However they are worded, all statements below give machine-learned estimates of the named method's results, not calculations or measurements. Some random noise has been added.

With estimated r2SCAN, the interfacial segregation energy (energy at the preferred interface site, taking the semiconductor interior as zero) for one N atom in an interstitial position at the interface that Si(110) forms with Pb (remark: an idealized interface) is -1.2 eV.
For a system consisting of the Re_Si substitutional defect directly beside interstitial Li in Si, the estimated HSE06 neutral-pair binding energy (positive when the pair is more stable than its separate neutral parts) is about 1.4 eV.
With estimated HSE06, the association energy (energy released on pairing, with all species neutral) for S occupying one O site and an interstitial Al atom in adjacent positions in the MgO lattice is about 0.2 eV.
With estimated r2SCAN, the segregation energy per dopant atom for a substitutional P atom at the interface of ZrGe2 on Ge(110) (remark: an idealized interface) is -1.4 eV.
Here the dopant segregation energy (positive if the dopant prefers the semiconductor interior to every interface site) for Al at an interstitial site at the interface of SiGe(001) with an overlayer of Mo2C (ζ-Fe2N type) (remark: an idealized interface) is given by estimated r2SCAN as -3.6 eV.
The short answer is that the estimated r2SCAN+rVV10 impurity-modified work of separation for Sb(0001)/C-ended ζ-Fe2N-type W2C(110) with Cr at an areal density of 12.5 nm^-2 between film and substrate (remark: this method has passed no lab check, and failed one on pairs that react) is 2.6 J/m².
Our estimated HSE06 estimate of the pair binding energy (energy of the isolated neutral defects minus that of the neutral pair) for the Pt_Ge substitutional defect directly beside Na at an interstitial site in SiGe, ordered as zinc blende (the real alloy is random) is about 1.49 eV.
The estimated r2SCAN number for the minimum segregation energy (interface minus semiconductor interior, at the most favourable site) of Zr3Si2 (U3Si2 type) on Ge(111) with substitutional Al on the Ge site at the interface (remark: an idealized interface) is -0.78 eV.
Checked the estimated r2SCAN relaxed separation energy per unit area for Sb(0001) on Ta2O5(100) (B-type pentoxide structure) with H at an areal density of 11.2 nm^-2 between them (remark: not checked against measurements) and got 0.1 J/m².
The binding energy (cost of moving the two defects far apart, all species neutral) that estimated HSE06 assigns to the Na interstitial next to a single W interstitial in bulk 2H-WS2 is 0.7 eV.
